Ba1 Ge1 O3 (space group P1̄, #2), neutral O-site vacancy (VO), under oxygen-rich conditions
functional: ML-r2SCAN
defect formation energy: 3.3 eV